Ti₃Cu₄Au₂ [No. 189] | ML-DFT-r2SCAN | vibrational free energy at 200 K: 6.6 meV atom⁻¹
Zr₂Ti₃Te₁₀Cl₅ [No. 12] | ML-r2SCAN+rVV10 | vibrational free energy at 200 K: -3.8 meV atom⁻¹
KCd₂AlTe₄ [No. 121] | ML-r2SCAN+rVV10 | vibrational free energy at 200 K: -18.1 meV atom⁻¹
Ca₃Mn₂N₆ [No. 139] | ML-DFT-r2SCAN | vibrational free energy at 200 K: 56.1 meV atom⁻¹
RbBaB5O9 [P21/c] | ML-DFT-r2SCAN | vibrational free energy at 200 K: 102.5 meV atom⁻¹
La₂BeO₄ [No. 108] | ML-DFT-r2SCAN | vibrational free energy at 200 K: 52.1 meV atom⁻¹
BiF₂Br [No. 12] | ML-r2SCAN+rVV10 | vibrational free energy at 200 K: 1.3 meV atom⁻¹
NaLiU₂In₂Br₁₂ [No. 8] | ML-r2SCAN+U | vibrational free energy at 200 K: -30.3 meV atom⁻¹
MgY₂RhO₆ [No. 14] | ML-DFT-r2SCAN | vibrational free energy at 200 K: 55.7 meV atom⁻¹
Mg₃Pt [No. 139] | ML-DFT-r2SCAN | vibrational free energy at 200 K: 14.0 meV atom⁻¹
Sn10P3 [R-3m] | ML-r2SCAN+rVV10 | vibrational free energy at 200 K: -11.0 meV atom⁻¹
ZnCoSnF₆ [No. 149] | ML-r2SCAN+U | vibrational free energy at 200 K: 22.9 meV atom⁻¹